| compound | symmetry | system | theory | remark | result |
|---|---|---|---|---|---|
| Ta3AlC2(0001) on top of GeSb2Te4(0001) | - | - | ML-r2SCAN+rVV10 | this method failed a lab check | separation work 2.1 J/m^2 |
| ZrGe(110) on top of SrHBr(001) | - | - | ML-r2SCAN+rVV10 | this method failed a lab check | separation work 0.4 J/m^2 |
| Ga0.25Al0.75As/Ga0.8125In0.1875P on a (001) GaAs substrate | - | - | ML-HSE06 + SOC | this method failed a lab check | hole barrier from Al0.75Ga0.25As into In0.1875Ga0.8125P -0.1 eV |
| CoPt(101) on top of KMgF3(100) | - | - | ML-r2SCAN+rVV10 | this method failed a lab check | separation work 0.7 J/m^2 |
| TlMg4In7S16(10-2) surface | P2/m | from the bulk band edges | ML-r2SCAN+rVV10 | - | ionization potential 6.6 eV |
| Mg2HgZn2Te5 | I-4m2 | (100) surface, from the bulk band edges | ML-DFT-HSE06 | - | ionization potential 5.7 eV |
| BaPb2F6 | Immm | - | ML-PBEsol+U | without LO-TO splitting | highest phonon wavenumber at q = 0 (without LO–TO splitting) 310 cm⁻¹ |
| Zr15OsO32 | P1 | neutral O vacancy, O-rich | ML-DFT-r2SCAN | - | E_form 4.4 eV |
| SmRhGa3 | Cmcm | neutral Ga vacancy, in the gallium-rich limit | ML-DFT-r2SCAN | - | E_form 1.8 eV |
| K2ReCl5F | I4mm | - | ML-r2SCAN+rVV10 | - | formation enthalpy -1.8 eV atom⁻¹ |
| rhombohedral Al2O3(0001) on top of V3B4(001) | - | - | ML-r2SCAN+rVV10 | this method failed a lab check | separation work 2.6 J/m^2 |
| AlB2(10-11) on top of FeNi3(110) | - | - | ML-r2SCAN+rVV10 | this method failed a lab check | separation work 3.8 J/m^2 |
| RbTmS2(10-14) on top of CdTe(110) | - | - | ML-r2SCAN+rVV10 | this method failed a lab check | separation work 0.3 J/m^2 |
| Mg5MnAu6 | Immm | - | ML-DFT-r2SCAN | - | bare plasma frequency ω_pl 6.7 eV |
| Ge0.5Si0.5/Ge0.65625Si0.34375 on a (110) Ge0.9Sn0.1 substrate | - | - | ML-HSE06 + SOC | this method failed a lab check | hole barrier from Si0.5Ge0.5 into Si0.34375Ge0.65625 -0.1 eV |
| a-B0.5Si0.5O0.39N0.91/ML WS2 | - | - | ML-r2SCAN with hybrid band edges | a learned potential made the glass; this method failed a lab check | conduction-edge offset (barrier for electrons) 2.2 eV |
| a-Zr0.12As0.18Te0.17Se0.53 | - | - | ML-r2SCAN+rVV10 | a learned potential made the glass | E-modulus 20 GPa |
| HfIr3(110) contact to InAs(110) | - | - | ML-r2SCAN+rVV10 with HSE06 band edges | this method failed a lab check | Schottky barrier height for electrons -0.3 eV |
| Pd4PtTa4 | P21/c | (010) surface | ML-DFT-r2SCAN | - | surface energy per unit area 2.1 J/m^2 |
| β-Al1.5In0.25Ga0.25O3/β-AlGaO3 on a (010) β-In0.25Ga1.75O3 substrate | - | - | an ML model of a dielectric-dependent hybrid + SOC | this method failed a lab check | electron barrier from β-Al1.5In0.25Ga0.25O3 into β-AlGaO3 0.1 eV |
| Cr4AlSi | P4/mmm | - | ML-DFT-r2SCAN | - | estimated E_g 0.0 eV |
| Sc4Cr5MoO24 | Cmm2 | - | ML-DFT-HSE06 | - | estimated E_g 3.3 eV |
| BeTe(111)B on top of AuZn(110), lattice match 4 | - | - | ML-r2SCAN+rVV10 | this method failed a lab check | separation work 1.2 J/m^2 |
| Ca2TiSe4 | P2/c | interstitial Ca | ML-DFT-HSE06 | further charges may be stable | (0/-1) level relative to the valence band maximum 1.4 eV |